Machine-learning estimates for real and hypothetical materials

## CaCoC2 [Cc], (31-1) surface plane
ML-r2SCAN meta-GGA results
γ_surf: 1.20 J/m^2

## Li4Ca3Sc3Ag2F24 [P-1]
ML-r2SCAN meta-GGA results
ε(0): 9.4